The numbers that follow are not calculations or measurements: all are machine-learned estimates of what the specified method would give. Some random noise has been added.

Property: interfacial segregation energy (energy at the preferred interface site, taking the semiconductor interior as zero); system: an interstitial iron atom where ZrGe2 meets Si (100) (remark: an idealized interface); ML-estimated r²SCAN value: -2.5 eV.
Next is the Nb3Ga (relaxed from COD 1522559)/Ge (110) heterointerface hosting arsenic on a host lattice site (remark: an idealized interface), where ML-estimated r²SCAN puts the interface segregation energy (referenced to the dopant inside the semiconductor, negative if the best interface site attracts it) at -1.2 eV.
Note on a substitutional tin atom at an interface site in the Pt/Si (110) stack (remark: an idealized interface): interface segregation energy with ML-estimated r²SCAN is -0.8 eV.
The ML-estimated r²SCAN segregation energy (dopant energy at the best interface site minus that inside the semiconductor) for tellurium at a site normally held by Si at the junction of Hf5Ge3 (Mn5Si3 type) and Si (100) (remark: an idealized interface) is -1.8 eV.
ML-estimated r²SCAN | the vanadium interstitial at the plane of contact between Gd3Si5 and SiGe (110) (remark: an idealized interface) | dopant segregation energy (best interface site relative to the semiconductor interior, negative if the interface is preferred) | about -2.80 eV
The segregation energy (minimum dopant energy over interface sites minus its energy within the semiconductor) obtained with ML-estimated r²SCAN for the PdGe/Si (111) interface with the titanium interstitial (remark: an idealized interface) is -1.5 eV.
Modelling the Hf2Ga3 (relaxed from COD 1522706)/Ge (111) interface with a substitutional phosphorus atom (remark: an idealized interface) with ML-estimated r²SCAN, one finds that the interface segregation energy (lowest-energy interface site minus semiconductor bulk site) is -1.9 eV.
Method: ML-estimated r²SCAN; property: best-site segregation energy (interface minus semiconductor interior); structure: the nitrogen-on-Ge substitution in the interfacial region of ZrSi2/Ge (111) (remark: an idealized interface); value: -3.9 eV.
For a system consisting of the Zr_i defect at the buried interface of ReSi-covered Si (111) (remark: an idealized interface), the ML-estimated r²SCAN segregation energy (final minus initial energy as the dopant leaves the semiconductor interior for the best interface site) is about -1.4 eV.
The ML-estimated r²SCAN solute segregation energy (energy with the dopant at its preferred interface site less that with it in the semiconductor) for indium on a host lattice site at the boundary between Ge (100) and a film of PtGe2 (remark: an idealized interface) is -1.37 eV.
Property: segregation energy (minimum dopant energy over interface sites minus its energy within the semiconductor); system: the titanium interstitial at the SiGe (110) face beneath a layer of Pt2Si (ThH2 type) (remark: an idealized interface); ML-estimated r²SCAN value: -2.5 eV.
With the ML-estimated r²SCAN functional, the segregation energy (best interface site versus semiconductor bulk, negative values favour pile-up) for a single iron interstitial at the interface of Si (111) with an overlayer of IrO2 (remark: an idealized interface) works out to about -2.5 eV.
According to ML-estimated r²SCAN, the bulk-to-interface transfer energy (dopant energy at the best interface site minus that in the semiconductor) for substitutional aluminum on the Si site sitting between the Nb3Ge film and the Si (111) surface (remark: an idealized interface) equals about -1.4 eV.
For aluminum on a host lattice site at the buried interface of Co-covered Si (100) (remark: an idealized interface), we find the ML-estimated r²SCAN segregation energy (dopant energy at the best interface site minus that inside the semiconductor) to be about -1.54 eV.
